README: all listed values are machine-learned estimates of what the stated method would give and should not be cited as calculations or measurements. Some random noise has been added.

If you need the binding energy (neutral defects, > 0 is attractive) for the Mo-S pair (Mo_i–S_i) in zinc-blende BN, ML-predicted DFT-HSE06 gives about 4.34 eV.
For a substitutional vanadium impurity at the Si site neighboring a substitutional Na impurity at the Si site in β-Si<sub>3</sub>N<sub>4</sub> (P6<sub>3</sub>/m), the complex binding energy (energy cost of separating the pair) for neutral defects expected from ML-predicted DFT-HSE06 is 5.27 eV.
In the ML-predicted DFT-r2SCAN description of boron at an interstitial site where Ta$_5$B$_6$ meets Si(110) (remark: an idealized interface), the bulk-to-interface segregation energy is -3.3 eV.
Our ML-predicted DFT-HSE06 estimate of the pairing energy for neutral pair from neutral constituents (positive = bound) for a Mo interstitial next to a Ti interstitial in 2H-Se$_{2}$W (P6$_{3}$/mmc, hexagonal) is about 3.4 eV.
For the Re(0001)/Hf-terminated SrHfO$_3$(010) interface with 3.0 aluminum atoms per square nanometre (remark: this method failed a lab check: a work of adhesion's change between two substrates), the ML-predicted r2SCAN+rVV10 work of adhesion (energy per area to part the interface into relaxed surfaces, leaving the impurity where the energy is lower) is about 1.80 J m-2.
If you need the E$_b$ for neutral pair from neutral constituents (positive if bound) for the (As$_\text{O}$ + Ti$_\text{i}$) complex in ordered Hf$_{0.5}$Zr$_{0.5}$O$_2$ (No. 7, an ordered alloy), ML-predicted DFT-HSE06 gives about 3.98 eV.
Note that the ML-predicted DFT-r2SCAN relaxed film-substrate work of separation for the Cd(0001)-on-Al-terminated AlB$_2$(0001) interface carrying 0.57 ML of sulfur (remark: not checked against measurements) is about 0.3 J m-2.
The relaxed work of separation (impurity left on the energetically preferred surface) that ML-predicted r2SCAN+rVV10 assigns to the interface between Os(0001) and B-terminated NbB$_2$(0001) containing carbon at a dose of 8.6e14 cm^-2 (remark: this method has passed no lab check, and failed one on pairs that react) is about 3.3 J m-2.
